Properties predicted by machine learning for known or invented materials (not calculations)

SnS2 monolayer contacted by As(01-12); ML-r2SCAN+rVV10; work of adhesion W_adh for rigid separation 0.3 J/m²
tetragonal In2TeS4 [I4/m], (101)-oriented surface, from the bulk band edges; ML-HSE06; valence band maximum below the vacuum level 6.4 eV